Neural-network predictions for known or invented materials.

1. ScCuAuZn [F-43m]: ML-r²SCAN rms electron group velocity at EF 6.56 ×10⁵ m/s